{"formula": "Zr5Mn7", "sg": "P-3m1", "xc": "ML-r2SCAN", "shear modulus [GPa]": 61}
{"formula": "TiTa3C", "sg": "Pmn2_1", "xc": "ML-r2SCAN", "shear modulus [GPa]": 96}